Estimates for ideal, clean interfaces

crystal & method & work of separation [J/m²] \\
\hline
CaZnF4(101) covered by CsO(011) & ML-r²SCAN+rVV10 & 0.56 \\
Lu(10-11) covered by PdCu3(110) & ML-r²SCAN+rVV10 & 4.01 \\
Nb3Si2(100) covered by NbSi2(0001) & ML-r²SCAN+rVV10 & 3.7 \\
Cmcm Pd3S(111) on P6/mmm VB2(10-11) & ML-r²SCAN+rVV10 & 2.92 \\